Calculated results with some random noise added

According to approximate HSE06, a zirconium atom occupying an aluminum lattice site paired with a titanium atom occupying an aluminum lattice site in α-Al2O3 has a (-/2-) CTL above the VBM of 7.94 eV.
At the approximate HSE06 level, Sc on Al's site next to a vacancy of N in wurtzite AlN (P63mc) shows a (3+/2+) CTL above the VBM of 1.21 eV.
At the approximate HSE06 level, a strontium atom occupying a hafnium lattice site paired with a strontium atom occupying a hafnium lattice site in baddeleyite-type HfO2 (remark: the host may rearrange around Sr_Hf–Sr_Hf(-2)) shows a (2-/4-) CTL above the VBM of 2.59 eV.
According to approximate HSE06, an yttrium atom occupying a zirconium lattice site paired with an aluminum atom occupying a zirconium lattice site in baddeleyite (ZrO2) (remark: the host may rearrange around Al_Zr–Y_Zr(0)) has a (0/2-) CTL above the VBM of 1.38 eV.